Learned estimates of DFT results for real and hypothetical materials (not first-principles results).

compound; symmetry; functional; direct absorption at 589 nm [per μm]
cubic Cs2AmBr6; Fm-3m, no. 225; ML-r2SCAN+rVV10 shifted to the HSE06 gap; 5.1
tetragonal MgCr3O(VO4)3; I4_1md, no. 109; ML-r2SCAN+U shifted to the HSE06 gap; 0.0